# ML estimates for known or invented materials

When RbTlBeCl4 [P21/m] is calculated with ML-r²SCAN+rVV10 shifted to the HSE06 gap, the estimated absorption edge offset above E_g is 0.143 eV.
We ran ML-r²SCAN+rVV10 shifted to the HSE06 gap on C30Rb26F8Bi2 [Cmce, orthorhombic] and found that its estimated absorption edge offset above E_g is 0.137 eV.
When strontium bismuth manganese oxide (Sr2BiMnO5) [R3m, rhombohedral] is calculated with ML-r²SCAN shifted to the HSE06 gap, the estimated absorption edge offset above E_g is 0.173 eV.
When lithium magnesium vanadium oxide (LiMgVO4) [P-421m, tetragonal] is calculated with ML-r²SCAN+rVV10 shifted to the HSE06 gap, the estimated absorption edge offset above E_g is 0.113 eV.
When C5H9F2O8Sm [C2221, orthorhombic] is calculated with ML-r²SCAN+rVV10 shifted to the HSE06 gap (remark: 4f levels left out), the estimated absorption edge offset above E_g is 0.108 eV.
We ran ML-r²SCAN+U shifted to the HSE06 gap on Co2(CO3)Cl2 [P21/m, monoclinic] and found that its estimated absorption edge offset above E_g is 0.122 eV.
We ran ML-r²SCAN+rVV10 shifted to the HSE06 gap on KMnBi intermetallic [P1, triclinic] and found that its estimated absorption edge offset above E_g is 0.109 eV.
When Er3NSe3 [C2/c, monoclinic] is calculated with ML-r²SCAN shifted to the HSE06 gap (remark: 4f levels left out), the estimated absorption edge offset above E_g is 0.490 eV.
When KNaErTaO5 [P4/nmm] is calculated with ML-r²SCAN shifted to the HSE06 gap (remark: 4f levels left out), the estimated absorption edge offset above E_g is 0.907 eV.
We ran ML-r²SCAN+rVV10 shifted to the HSE06 gap on KTlBr4 [I-4] and found that its estimated absorption edge offset above E_g is 0.047 eV.
When Bi2AlO4Cl [C2/m, monoclinic] is calculated with ML-r²SCAN+rVV10 shifted to the HSE06 gap, the estimated absorption edge offset above E_g is 0.489 eV.
When sodium thallium rhenium fluoride (Na3Tl2ReF12) [P4/ncc, tetragonal] is calculated with ML-r²SCAN shifted to the HSE06 gap, the estimated absorption edge offset above E_g is 0.492 eV.
We ran ML-r²SCAN+rVV10 shifted to the HSE06 gap on rubidium bismuth chloride (RbBi2Cl7) [Cmmm, orthorhombic] and found that its estimated absorption edge offset above E_g is 0.226 eV.
When barium platinum oxide (BaPt2O5) [P-6m2, hexagonal] is calculated with ML-r²SCAN shifted to the HSE06 gap, the estimated absorption edge offset above E_g is 0.210 eV.
When thallium indium fluoride (Tl2InF5) [Cmcm, orthorhombic] is calculated with ML-r²SCAN shifted to the HSE06 gap, the estimated absorption edge offset above E_g is 0.231 eV.
When barium titanium oxide (Ba2Ti6O13) [P2, monoclinic] is calculated with ML-r²SCAN+U shifted to the HSE06 gap, the estimated absorption edge offset above E_g is 0.071 eV.